At the ML-r2SCAN level, La3Ti on top of ZrO2, with 4.5 interfacial O atoms per nm² (remark: a learned potential made the glass; this method failed a lab check) shows an EWF of 3.50 eV.
At the ML-r2SCAN level, Zn3Mo on top of Al2O3, with 4.5 interfacial O atoms per nm² (remark: a learned potential made the glass; this method failed a lab check) shows an EWF of 4.77 eV.
At the ML-r2SCAN level, MnAl on amorphous Al2O3 (remark: a learned potential made the glass; this method failed a lab check) shows an EWF of 3.76 eV.
At the ML-r2SCAN level, crystalline Tc on top of HfSiO4, with 4.5 interfacial O atoms per nm² (remark: a learned potential made the glass; this method failed a lab check) shows an EWF of 4.92 eV.
According to ML-r2SCAN, crystalline Nb3MoC4 on top of Al2O3 (remark: a learned potential made the glass; this method failed a lab check) has an EWF of 4.10 eV.
At the ML-r2SCAN level, Be3V on top of Al2O3 (remark: a learned potential made the glass; this method failed a lab check) shows an EWF of 3.76 eV.
At the ML-r2SCAN level, largely disordered Ni3Zr on top of Al2O3, with 4.5 interfacial O atoms per nm² (remark: a learned potential made the glass; this method failed a lab check) shows an EWF of 4.17 eV.
According to ML-r2SCAN, Al3Sc on top of HfO2 (remark: a learned potential made the glass; this method failed a lab check) has an EWF of 3.47 eV.
According to ML-r2SCAN, largely disordered Y3Ru on top of HfSiO4 (remark: a learned potential made the glass; this method failed a lab check) has an EWF of 3.66 eV.
At the ML-r2SCAN level, Ga3Zr on top of ZrO2 (remark: a learned potential made the glass; this method failed a lab check) shows an EWF of 3.91 eV.
According to ML-r2SCAN, Ni3V on amorphous SiO2 (remark: a learned potential made the glass; this method failed a lab check) has an EWF of 4.32 eV.
At the ML-r2SCAN level, Hf3Mo on top of ZrO2, with 7 interfacial O atoms per nm² (remark: a learned potential made the glass; this method failed a lab check) shows an EWF of 3.54 eV.